Estimates for ideal, clean interfaces

- P41212 Ti5Si4(001) on I-42d AgInTe2(001): ML-predicted r²SCAN+rVV10 (remark: this method failed a lab check: work of separation) work of separation 2.39 J/m²
- OsAs$_2$(010) covered by TiRe(110): ML-predicted r²SCAN+rVV10 (remark: this method failed a lab check: work of separation) work of separation 3.82 J/m²
- Tm$_2$O$_2$S(0001) covered by CaF$_2$(111): ML-predicted r²SCAN+rVV10 work of separation 1.53 J/m²
- Ni$_3$Se$_2$(11$\bar{2}$0) covered by Mo$_3$Ge(100): ML-predicted r²SCAN+rVV10 work of separation 4.46 J/m²
- P-3m1 CaMg2Sb2(0001) on Pnma LaLuO3(001): ML-predicted r²SCAN+rVV10 work of separation 1.17 J/m²
- ScPt(111) covered by TaSi$_2$(0001): ML-predicted r²SCAN+rVV10 work of separation 3.6 J/m²
- BaSnO$_3$(110) covered by Pd$_3$Sn(110): ML-predicted r²SCAN+rVV10 (remark: this method failed a lab check: work of separation) work of separation 1.55 J/m²
- Pm-3m LuMg(111) on P213 CoSi(111): ML-predicted r²SCAN+rVV10 work of separation 3.45 J/m²
- Im-3m Cr(110) on I-4m2 KGa3(112): ML-predicted r²SCAN+rVV10 (remark: this method failed a lab check: work of separation) work of separation 2.27 J/m²
- AlInN$_2$(110) [wurtzite (10-10)] covered by TaSb$_2$(001): ML-predicted r²SCAN+rVV10 (remark: this method failed a lab check: work of separation) work of separation 2.29 J/m²
- Sm$_2$O$_2$Se(01$\bar{1}$1) covered by Sc$_2$C(01$\bar{1}$1): ML-predicted r²SCAN+rVV10 (remark: this method failed a lab check: work of separation) work of separation 2.22 J/m²
- Pd(111) on InTaO$_4$(010) (wolframite type): ML-predicted r²SCAN+rVV10 (remark: this method failed a lab check: a work of adhesion's change between two substrates) work of separation 1.42 J/m²
- Ba$_2$Nb$_5$O$_9$(001) covered by NiAl(110): ML-predicted r²SCAN+rVV10 work of separation 1.42 J/m²
- NaAlF$_4$(010) covered by Ni$_2$Si(100): ML-predicted r²SCAN+rVV10 (remark: this method failed a lab check: work of separation) work of separation 0.49 J/m²
- Mo$_2$C(010) covered by Ti$_2$GaC(0001): ML-predicted r²SCAN+rVV10 work of separation 4.83 J/m²
- Zr$_5$Si$_3$(10$\bar{1}$0) covered by Ti$_5$Al$_2$C$_3$(0001): ML-predicted r²SCAN+rVV10 work of separation 4.05 J/m²
- RbTmS$_2$(0001) covered by Ti$_2$AlC(0001): ML-predicted r²SCAN+rVV10 (remark: this method failed a lab check: work of separation) work of separation 0.35 J/m²
- F-43m ZnS(111)B on P-3m1 Ge2Sb2Te5(0001): ML-predicted r²SCAN+rVV10 work of separation 0.38 J/m²
- Ba$_3$SnO(111) covered by LaPb$_3$(111): ML-predicted r²SCAN+rVV10 work of separation 1.28 J/m²
- Fm-3m PtIn2(110) on Pca21 ZrO2(110): ML-predicted r²SCAN+rVV10 (remark: this method failed a lab check: work of separation) work of separation 0.94 J/m²
- P41212 TeO2(110) on Fm-3m HgF2(111): ML-predicted r²SCAN+rVV10 work of separation 0.71 J/m²
- TaO$_2$(110) covered by NiSb(0001): ML-predicted r²SCAN+rVV10 work of separation 1.93 J/m²
- Pr$_2$O$_2$S(0001) covered by RbTbSe$_2$(11$\bar{2}$0): ML-predicted r²SCAN+rVV10 work of separation 0.69 J/m²
- Sr$_2$PdO$_3$(001) covered by TbHg(110): ML-predicted r²SCAN+rVV10 (remark: this method failed a lab check: work of separation) work of separation 1.42 J/m²